A fitted model's guesses for materials that may not exist (not first-principles results).

At the ML-r2SCAN meta-GGA level, La₄Zn₃Cu₃Ni₅Ir (No. 8) shows a predicted Eg (with SOC) of 0.00 eV.
According to ML-HSE06 hybrid DFT, MgYbSe₂ (No. 166) has a predicted Eg (with SOC) of 1.11 eV.
At the ML-HSE06 hybrid DFT level, Ga2PbO4 (Fd-3m) shows a predicted Eg (with SOC) of 3.66 eV.
According to ML-GW (G₀W₀@r²SCAN), Al₂SiO₅ (No. 36) has a predicted Eg (with SOC) of 8.59 eV.
According to ML-HSE06 hybrid DFT, Ba₃Sb₂Si (No. 189) has a predicted Eg (with SOC) of 0.78 eV.
At the ML-HSE06 hybrid DFT level, Ba3YScS6 (R-3c) shows a predicted Eg (with SOC) of 3.07 eV.
According to ML-HSE06 hybrid DFT, N8H16F4O2Se (P-1) has a predicted Eg (with SOC) of 5.53 eV.
According to ML-r²SCAN+U, CrHfNbO₆ (No. 102) has a predicted Eg (with SOC) of 2.51 eV.
At the ML-HSE06 hybrid DFT level, HfAsTe (No. 129) shows a predicted Eg (with SOC) of 0.00 eV.
According to ML-r2SCAN meta-GGA, Ta3ZrCo4 (Pm) has a predicted Eg (with SOC) of 0.00 eV.
According to ML-HSE06 hybrid DFT, RhMgZnO₄ (No. 74) has a predicted Eg (with SOC) of 1.27 eV.
At the ML-r²SCAN+U level, Sr₃Mo₂WO₉ (No. 12) shows a predicted Eg (with SOC) of 1.50 eV.